A fitted model's guesses for known or invented materials (not first-principles results).

When rhombohedral Ga3Y2La6Ba18N23 (space group R3) is calculated with ML-DFT-r2SCAN, the vibrational Helmholtz free energy at 298 K is -15 meV atom⁻¹.
We ran ML-DFT-r2SCAN on tetragonal BeNi4Ta (space group P4/nmm) and found that its solar energy absorption of an opaque layer is 40.1 %.
We ran ML-r2SCAN+rVV10 on trigonal In2Ca2Te5 (space group P-3m1) (300 K) and found that its lattice thermal conductivity including grain-boundary scattering (100 nm grains) is 2.22 W/m·K.
When rhombohedral Au2IrMn (space group R3m) is calculated with ML-DFT-r2SCAN, the σ_abs/V for a small spherical nanoparticle in water at λ = 700–1350 nm is 3.86 μm²/μm³.
When tetragonal AuAlZr (space group I4mm) is calculated with ML-DFT-r2SCAN, the Im ε_inter at ħω = 0.75 eV is 29.6.
When tetragonal RuCs3F7 (space group P4/mbm) is calculated with ML-r2SCAN+U, the max. phonon frequency is 614 cm⁻¹.
When H on Ge's site in PdGeS3 (space group C2/m) (in the growth that favours it most) is calculated with ML-r2SCAN+rVV10 with HSE06 band edges (remark: further charges may be stable), the ΔE_f(q = -1) with the Fermi energy at the VBM is 3.71 eV.
We ran ML-DFT-r2SCAN on Co2Pd2Cu (space group C2/m) and found that its reflectivity at 650 nm is 67.2 %.